Estimated by a model fitted to DFT

Calculations on the Mo3Ga(100)/TmAu(100) interface with ML-estimated r2SCAN+rVV10 yield a work of separation W_sep of 3.76 J/m².